Formula & Space group & System & Functional & Remark & Result \\
\hline
orthorhombic Sc2FeGe6 & Immm, no. 71 & - & ML-r2SCAN & - & modulus of the electron spin polarization P(EF) 0.1 % \\
tetragonal ZrCo2CuSiPd & P4/mmm, no. 123 & - & ML-r2SCAN & - & imaginary part of the interband dielectric function at 1.5 eV 28.3 \\
orthorhombic MgRh5Zn6 & Immm, no. 71 & - & ML-r2SCAN & - & reflectance at 450 nm 52.1 % \\
Sn5H8C10O4 & P321 & - & ML-r2SCAN & - & band gap Eg neglecting spin-orbit coupling (r2SCAN) 2.14 eV \\
PbAc4Se3 & P2 & - & ML-r2SCAN+rVV10 & - & stiffness matrix element C33 90 GPa \\
rhombohedral Tl2Mo(IO3)6 & R-3, no. 148 & - & ML-r2SCAN shifted to the HSE06 gap & - & threshold energy for direct absorption of 1 per micrometer 2.57 eV \\
CaRu2O6 & Pnma & (010) surface & ML-r2SCAN & - & directionally averaged tensile surface stress -0.08 N/m \\
monoclinic Ga3O4F & Cc, no. 9 & - & ML-r2SCAN+U & - & net magnetization 0.000 Bohr magnetons per atom \\
monoclinic CaNi2In2 & C2/m, no. 12 & - & ML-r2SCAN & - & small-sphere absorption in water over the 400–700 nm range 22.4 μm²/μm³ \\
orthorhombic Ir5InBi2 & Fmm2, no. 42 & - & ML-r2SCAN & - & density of states at the Fermi level with spin-orbit coupling 0.618 per eV per atom \\
cubic MgPtGaZn & F-43m, no. 216 & - & ML-r2SCAN & - & average interband ε₂ between 800 and 2500 nm 19.7 \\
monoclinic Al2GaH2N3 & P21/c, no. 14 & - & ML-r2SCAN+rVV10 & - & ΔE to next CB 0.57 eV \\
tetragonal Gd4In2O & I4/mmm, no. 139 & - & ML-r2SCAN & - & imaginary part of the interband dielectric function at 0.75 eV 31.4 \\
orthorhombic PInS & Pnma, no. 62 & - & ML-r2SCAN+rVV10 & - & spin-orbit-corrected formation energy per atom -0.35 eV/atom \\
hexagonal Ti6CuSb2 & P-62m, no. 189 & - & ML-r2SCAN & - & N(EF) 0.72 per eV per atom \\
tetragonal Ho4Si2O7Se3 & I41/amd, no. 141 & - & ML-r2SCAN & - & electron effective mass along [001] 1.22 m₀ \\
tetragonal SmFe4Zn8 & I4/mmm, no. 139 & - & ML-r2SCAN & - & bulk modulus B 100 GPa \\
tetragonal Li2CN2 & I4/mmm, no. 139 & In(Li), growth conditions giving the lowest defect formation energy & ML-r2SCAN with HSE06 band edges & further charges may be stable & formation energy at the VBM for charge state +2 -0.65 eV \\
KRbHfAl3Sb3Se15 & C2 & - & ML-r2SCAN+rVV10 & - & ΔE to next CB 0.10 eV \\
tetragonal K2Ag2TeSe & P4mm, no. 99 & - & ML-HSE06 & - & predicted minimum direct band gap with spin-orbit coupling 1.30 eV \\
rhombohedral Ba2Sr4La4Y5Rh2 & R-3m, no. 166 & - & ML-r2SCAN & - & reflectance at 633 nm 56.3 % \\
orthorhombic Pd2Cu5Al & Pbam, no. 55 & - & ML-r2SCAN & - & reflectance at 450 nm 55.8 % \\
R-3m AgScO2(0001) on Fm-3m SnTe(100) & - & - & ML-r2SCAN+rVV10 & - & interfacial dipole energy -0.94 eV \\
tetragonal Mg4Pd5Pt4 & I4/m, no. 87 & - & ML-r2SCAN & - & unscreened free-electron (Drude) plasma energy 3.65 eV \\